# Neural-network predictions for possibly hypothetical materials (not simulated directly)

formula; symmetry; method; directionally averaged lattice thermal conductivity κl at 300 K for a monoisotopic composition (Peierls–Boltzmann equation, r2SCAN) [W/(m·K)]
Sc2SbS7; C2; ML-r²SCAN+rVV10; 2.1